Values estimated by a neural network for known or invented materials (not first-principles results):

Compound	Symmetry	Case	Functional	Remark	Result
GeFeS	Pmn2₁	temperature: 300	ML-r2SCAN+rVV10	-	isotope-pure κ_ph at T = 300 K, averaged over directions (BTE, r2SCAN) 24.7 W/mK
Rh3Se8 on 6H-SiC(000-1)	-	-	ML-DFT (r2SCAN)	-	interface energy per unit area 1.40 J m⁻²
Tl₂HgSnCl₆	R-3	-	ML-r2SCAN+rVV10	-	effective mass (holes) 0.76 m₀
HoRh(110) grown on Si(110)	-	-	ML-r2SCAN+rVV10	this method failed a lab check	work of separation (WoS) 3.07 J m⁻²
K₃NpO₄(OH)₂·6H₂O	C2/c	-	ML-hybrid DFT (HSE06)	-	estimated bandgap energy 3.74 eV
CdZn₂F₆	Pccm	-	ML-DFT (r2SCAN)	without LO-TO splitting	highest optical phonon frequency at Γ 491 cm⁻¹
SiO₂/HfO₂ (amorphous, oxide dipole layer with Ca/Ba = 50/50)	-	-	ML-DFT (r2SCAN)	a learned potential made the glass; this method failed a lab check; the HfO2 is largely crystalline	Vth change -1.165 V
In₀.₈₁₂₅Ga₀.₁₈₇₅As₀.₀₆₂₅P₀.₉₃₇₅/Zn₀.₆₈₇₅Hg₀.₃₁₂₅S heterostructure, coherently strained to (110)-oriented InP	-	-	ML-HSE06+SOC	this method failed a lab check	E_v(In₀.₈₁₂₅Ga₀.₁₈₇₅As₀.₀₆₂₅P₀.₉₃₇₅) - E_v(Hg₀.₃₁₂₅Zn₀.₆₈₇₅S) 0.46 eV
K₄NaTl₅S₇ (130) surface	Pmc2₁	-	ML-r2SCAN+rVV10	-	ionization energy 4.10 eV
HgZn3S4	R3c	-	ML-hybrid DFT (HSE06)	-	estimated bandgap energy 2.19 eV
Ta₀.₂₉Si₀.₂₅N₀.₁₆H₀.₃ glass (mass density 2.124 g cm⁻³)	-	-	ML-r2SCAN+rVV10	a learned potential made the glass	Young's modulus 127 GPa
K2La2Hf2Tl6Se11	Pmn21	neutral Se vacancy, Se-rich	ML-DFT (r2SCAN)	-	defect formation energy 3.38 eV